{"formula": "Gd₂Te₃", "sg": "Imm2", "xc": "ML-r²SCAN+rVV10 and r²SCAN", "highest e31,f under substrate clamping [C/m2]": 0.359}
{"formula": "BaAu₂SnSe₄", "sg": "I222", "xc": "ML-r²SCAN+rVV10 and r²SCAN", "highest e31,f under substrate clamping [C/m2]": 0.232}
{"formula": "BaRaSSe", "sg": "R3m", "xc": "ML-r²SCAN+rVV10 and r²SCAN", "highest e31,f under substrate clamping [C/m2]": 0.067}
{"formula": "MnAu₂GeS₄", "sg": "I222", "xc": "ML-r²SCAN+rVV10 and r²SCAN", "highest e31,f under substrate clamping [C/m2]": 0.219}
{"formula": "Ag2GeSe2S", "sg": "Cmc21", "xc": "ML-r²SCAN+rVV10 and r²SCAN", "highest e31,f under substrate clamping [C/m2]": 0.273}
{"formula": "Y2SiTe3Se2", "sg": "P21", "xc": "ML-r²SCAN+rVV10 and r²SCAN", "highest e31,f under substrate clamping [C/m2]": 0.54}
{"formula": "ZnRh₂SnO₆", "sg": "R3", "xc": "ML-DFT-r2SCAN", "highest e31,f under substrate clamping [C/m2]": 0.85}
{"formula": "Ca₆YAlSn₂TeO₇", "sg": "P2₁", "xc": "ML-DFT-r2SCAN", "highest e31,f under substrate clamping [C/m2]": 0.344}
{"formula": "ordered InGe₀.₅Si₀.₅", "sg": "I-42d", "xc": "ML-DFT-r2SCAN", "highest e31,f under substrate clamping [C/m2]": 0.043}
{"formula": "Li₂MgSiTe₄", "sg": "I-42m", "xc": "ML-r²SCAN+rVV10 and r²SCAN", "highest e31,f under substrate clamping [C/m2]": 0.139}
{"formula": "K2SbScS5", "sg": "Cmc21", "xc": "ML-r²SCAN+rVV10 and r²SCAN", "highest e31,f under substrate clamping [C/m2]": 0.242}
{"formula": "Na₂CoSnO₄", "sg": "Pc", "xc": "ML-r²SCAN+U and HSE06", "highest e31,f under substrate clamping [C/m2]": 1.17}
{"formula": "Bi₃AlSe₆", "sg": "Cmc2₁", "xc": "ML-r²SCAN+rVV10 and r²SCAN", "highest e31,f under substrate clamping [C/m2]": 1.31}
{"formula": "Mg₂Cd₃TeSe₄", "sg": "I-4m2", "xc": "ML-r²SCAN+rVV10 and r²SCAN", "highest e31,f under substrate clamping [C/m2]": 0.238}
{"formula": "Zn₂GeSiP₄", "sg": "I-4", "xc": "ML-DFT-r2SCAN", "highest e31,f under substrate clamping [C/m2]": 0.102}
{"formula": "SrBi3Sc3TiO12", "sg": "R3", "xc": "ML-r²SCAN+U and HSE06", "highest e31,f under substrate clamping [C/m2]": 5.3}
{"formula": "CsTi3O(PO4)(P2O7)2", "sg": "Cm", "xc": "ML-DFT-r2SCAN", "highest e31,f under substrate clamping [C/m2]": 0.327}
{"formula": "Nb₂Pt₂SnGe", "sg": "I-42d", "xc": "ML-DFT-r2SCAN", "highest e31,f under substrate clamping [C/m2]": 0.210}
{"formula": "Ba₂SrSiSnAu₂S₈", "sg": "C2", "xc": "ML-r²SCAN+rVV10 and r²SCAN", "highest e31,f under substrate clamping [C/m2]": 0.38}
{"formula": "half-Heusler LiAlSi", "xc": "ML-DFT-r2SCAN", "highest e31,f under substrate clamping [C/m2]": 0.46}
{"formula": "Bi₄Cu₄O₄Se₃S", "sg": "P4mm", "xc": "ML-DFT-r2SCAN", "highest e31,f under substrate clamping [C/m2]": 0.284}
{"formula": "Sr₄SnS₅", "sg": "I4", "xc": "ML-r²SCAN+rVV10 and r²SCAN", "highest e31,f under substrate clamping [C/m2]": 0.234}
{"formula": "BiAl(GdO3)2", "sg": "C2", "xc": "ML-DFT-r2SCAN", "highest e31,f under substrate clamping [C/m2]": 0.96}
{"formula": "Na3Y3Ti3Ga2O15", "sg": "P63mc", "xc": "ML-DFT-r2SCAN", "highest e31,f under substrate clamping [C/m2]": 0.259}
{"formula": "AgBaP₃O₉", "sg": "P-6c2", "xc": "ML-DFT-r2SCAN", "highest e31,f under substrate clamping [C/m2]": 0.098}
{"formula": "TlH₂AsS₃", "sg": "Pna2₁", "xc": "ML-DFT-r2SCAN", "highest e31,f under substrate clamping [C/m2]": 0.203}
{"formula": "Cs₂La₂Si₃O₁₀", "sg": "Fdd2", "xc": "ML-DFT-r2SCAN", "highest e31,f under substrate clamping [C/m2]": 0.211}
{"formula": "Au₃VSe₄", "sg": "P-43m", "xc": "ML-DFT-r2SCAN", "highest e31,f under substrate clamping [C/m2]": 0.259}
{"formula": "perovskite LaWN₃", "xc": "ML-DFT-r2SCAN", "highest e31,f under substrate clamping [C/m2]": 8.4}
{"formula": "BaTiSi₃S₉", "sg": "P1", "xc": "ML-DFT-r2SCAN", "highest e31,f under substrate clamping [C/m2]": 0.46}
{"formula": "CaAl₄Ge₂Te₆", "sg": "Pc", "xc": "ML-r²SCAN+rVV10 and r²SCAN", "highest e31,f under substrate clamping [C/m2]": 0.207}
{"formula": "LiAlSn", "sg": "F-43m", "xc": "ML-DFT-r2SCAN", "highest e31,f under substrate clamping [C/m2]": 0.37}